Estimated by a model fitted to DFT

I4/m Zr5Te4(100) on Pa-3 SrN2O6(110)
functional: surrogate r2SCAN+rVV10
remark: this method failed a lab check: work of separation
separation work: 0.7 J/m²

monoclinic MoO₂ (010)/rock-salt HoS (100) stack
functional: surrogate r2SCAN+rVV10
separation work: 1.93 J/m²

F-43m GaAs(111)B on P63/mmc MoSe2(0001)
functional: surrogate r2SCAN+rVV10
separation work: 0.32 J/m²

cubic RuAl (111)/rhombohedral Ni₃Se₂ (112̄0) stack
functional: surrogate r2SCAN+rVV10
separation work: 4.16 J/m²